Read every value below as a machine-learned estimate of what the stated method would give, not as a calculation or measurement. Some random noise has been added.

Turning to the nearest-neighbour configuration of one W atom in an interstitial position and W at an interstitial site in SiGe, ordered as zinc blende (the real alloy is random) (remark: all defects neutral), the estimated HSE06 binding energy amounts to 0.9 eV.
[estimated r2SCAN] The bulk-to-interface transfer energy (dopant energy at the best interface site minus that in the semiconductor) for the SrGe/Si(110) interface with the Ge_Si substitutional defect (remark: an idealized interface) is 0.0 eV.
The estimated r2SCAN segregation energy per dopant atom for a single Li interstitial in the interfacial region of La3In/Si(001) (remark: an idealized interface) is -0.4 eV.
This section concerns substitutional N at the buried interface of Hf-covered Si(001) (remark: an idealized interface), whose best-site segregation energy (interface minus semiconductor interior) in estimated r2SCAN is -3.3 eV.
We report the estimated HSE06 neutral-pair binding energy (positive when the pair is more stable than its separate neutral parts) for litharge-type SnO containing interstitial H and N at an interstitial site as nearest neighbours as 2.4 eV.
The short answer is that the estimated r2SCAN segregation energy (minimum dopant energy over interface sites minus its energy within the semiconductor) for substitutional Be at the interface between BaGe6 (relaxed from COD 4341768) and Si(001) (remark: an idealized interface) is about -1.77 eV.
Note that the estimated r2SCAN segregation energy (final minus initial energy as the dopant leaves the semiconductor interior for the best interface site) for a single As atom replacing Si at the boundary between Si(111) and a film of LaGe (relaxed from COD 7222537) (remark: an idealized interface) is -1.65 eV.
The entry for Nb at an interstitial site sitting between the Lu3Si5 film and the Si(111) surface (remark: an idealized interface) records the estimated r2SCAN bulk-to-interface segregation energy as -0.6 eV.
Here the complex binding energy (sum of the two neutral formation energies minus that of the neutral pair) for a pair of adjacent defects in Si comprising the Mg_Si substitutional defect and substitutional Au on the Si site is given by estimated HSE06 as 1.31 eV.
The value we adopt for the estimated r2SCAN work of separation of the La(001)/La2O3(0001) (A-type sesquioxide structure) interface after the addition of O at 7.5 atoms per nm² (remark: not checked against measurements) is 1.37 J/m2.
The estimated r2SCAN data give the minimum segregation energy (interface minus semiconductor interior, at the most favourable site) for the Te_Si substitutional defect at the interface that SiGe(001) forms with Os (hcp) (remark: an idealized interface) as -1.81 eV.
Question: For Be on a host lattice site at the junction of amorphous Al2O3 and Si(001) (remark: an idealized interface; a learned potential made the glass), what is the solute segregation energy (energy with the dopant at its preferred interface site less that with it in the semiconductor) in estimated r2SCAN? Answer: -1.4 eV.
For the Zn(0001)/NbB(111) (CrB structure) junction incorporating F at 3/4 monolayer coverage (remark: this method has passed no lab check, and failed one on pairs that react), the relaxed separation work expected from estimated r2SCAN+rVV10 is about 0.6 J/m2.
The estimated HSE06 functional places the binding energy (neutral pair relative to its separate neutral parts, positive if bound) for interstitial Na and the F-on-N substitution in adjacent positions in the bulk hexagonal BN lattice at about 2.7 eV.
At the estimated HSE06 level, the total binding energy (neutral cluster relative to all its separate neutral parts, positive if bound) for a cluster of one Te and one Al substituted next to a vacancy in germanium is 3.10 eV.
With exchange and correlation described by estimated r2SCAN, the bulk-to-interface transfer energy (dopant energy at the best interface site minus that in the semiconductor) for an interstitial Ni atom placed at the Hf5Si3-on-Ge(110) interface (remark: an idealized interface) is -2.6 eV.
Result for the Y(0001)/anti-CdI2-type Ta2C(01-11) stack with B at a coverage of 0.83 ML between the layers (remark: not checked against measurements), estimated r2SCAN level, interfacial work of separation: 3.7 J/m².
